Estimates, from a fitted model

Columns: ML-estimated bulk modulus [GPa]; ML-estimated formation enthalpy [eV/atom]
PbTa2V is 161 0.02
InV3 is 136 -0.06
ClF6Li3 is 23.8 -2.09
Os4Si12Y is 189 -0.41
Cs24Si136 is 77 -0.08
Ga3Si is 65 -0.05
Ti3N4 is 252 -1.55
Cs3FO is 20.6 -1.86
Br2O11Sb8 is 29.5 -1.37
ClO3 is 10.4 -0.12
Ag0.25K0.75AlSe2 is 22.5 -1.20
MnOZr is 148 -1.92
ZnIn2Sn is 47.0 -0.03
Se2Sn3 (space group I-4m2) is 38.3 -0.33
K2CeN2 is 52 -0.80
Fe3Os is 222 0.07
Ni0.95Pt0.05 is 193 -0.03
PbPd3S4 is 82 -0.42
Te0.6Zr0.4 is 58 -1.09
O4PbSn is 172 -1.41
Bi2ISe is 37.5 -0.30
Br3H3O13Si2 is 30.6 -0.92
Ca2Cl2NiO10Se4 is 38.7 -1.58
Mo3Sb3.85V3.15 is 134 -0.15
Ba6Cd7H26 is 27.4 -0.28
Pb0.4Sn0.6 is 45.0 -0.02
Zn0.97Cu0.03Fe2O4 is 173 -1.75
Mn0.9Co0.1Se2 is 51 -0.58
HgSe4Tm2 is 63 -1.54
InNdO4Sr is 131 -2.95
Ag4CoNO3Rb3 is 37.1 -0.63
Na2CuCl4 is 21.6 -1.54